Machine-learning estimates, not calculations

According to ML-HSE06, the +2 state of substitutional Mn on the Si sublattice diffusing with a Si vacancy in SiC (4H) has a migration energy of 5.54 eV.
At the ML-r2SCAN level, B-site Sb with an adjacent B vacancy, q = 0 in zinc-blende BAs shows a migration barrier of 3.82 eV.
According to ML-HSE06, substitutional Si on the Sn site in the first coordination shell of Na on the Sn sublattice in rutile SnO2 [P42/mnm] has a binding energy (positive if they attract) (Na_Sn(+1) + Si_Sn(+1) → Na_Sn–Si_Sn(+2)) of 1.05 eV.
According to estimated HSE06, interstitial H next to a N_i interstitial in InGaZnO4 [P2/m] (an ordered alloy) has a binding energy of the neutral pair of 2.11 eV.
According to surrogate HSE06, the nearest-neighbour configuration of In substituting for Ga and an interstitial Fe atom in ZB GaAs has a binding energy (positive if they attract) (In_Ga(0) + Fe_i(+1) → In_Ga–Fe_i(+1)) of 0.02 eV.
At the ML-HSE06 level, a nearest-neighbor pair of P replacing an O atom and Ag replacing a Si atom in α-quartz SiO2 shows a binding energy (positive if they attract) (Ag_Si(-2) + P_O(-1) → Ag_Si–P_O(-3)) of 1.5 eV.
At the ML-estimated r2SCAN level, diffusion of interstitial vanadium in lanthanum(III) oxide (La2O3) [P-3m1] (hexagonal, 3+ charge state) shows a migration barrier of 1.7 eV.
At the ML-HSE06 level, the nearest-neighbour pair of one Si atom in an interstitial position and one Si atom in an interstitial position in silicon (remark: shallow levels aren't counted) shows a +1/0 charge-state transition energy above the VBM of 0.37 eV.